Estimates, from a fitted model

# ML-estimated band gap [electronvolts]; ML-estimated formation enthalpy per atom [eV atom⁻¹]
SiSnTe3, 0.73, -0.23
Zn0.83Cd0.17S, 3.3, -1.0
KSbMoO6, 3.0, -1.9
Zn0.94Cu0.06O, 3.1, -1.7
V4Rb2Ba3O14, 3.1, -2.8
Cd0.06Sr0.94Se, 3.7, -2.2
Sr0.8Ba1.2V3O9, 2.9, -2.8
Ca0.99Cd0.01F2, 11.0, -4.2